- Cs2BaZnAsPSe8 [P-1], P migration by the interstitial mechanism, charge: 1, path: the easiest: ML-r2SCAN+rVV10 on a learned potential's paths migration barrier 0.6 eV
- strontium bismuth tantalate (100)/indium phosphide (110) interface: ML-r2SCAN+rVV10 with HSE06 band edges valence offset (film less substrate) -2.3 eV
- gallium nitride (0001) covered by PdPb2: ML-r2SCAN with HSE06 band edges (remark: this method failed a lab check) electron barrier 0.7 eV
- Fm-3m Na2O(111) on F-43m GaSb(110): ML-r2SCAN+rVV10 with HSE06 band edges valence offset (film less substrate) -0.6 eV
- ThZrNb2SbTe6Se2 [I4/mmm]: ML-r2SCAN+rVV10 estimated band gap 0.0 eV
- Sb2(SiO3)3 [P21/c], interstitial Li: ML-DFT-HSE06 (remark: further charges may be stable) transition level above valence band (+1/0) 3.9 eV
- cobalt monosilicide (110) contact to cadmium telluride (110): ML-r2SCAN+rVV10 with HSE06 band edges (remark: this method failed a lab check) electron barrier 0.1 eV
- interface of potassium metaantimonate with KTa0.5Nb0.5O3, strained to K0.5Na0.5NbO3 (001): an ML model of a dielectric-dependent hybrid + spin-orbit coupling (remark: this method failed a lab check) electron barrier from the first layer into the second 2.2 eV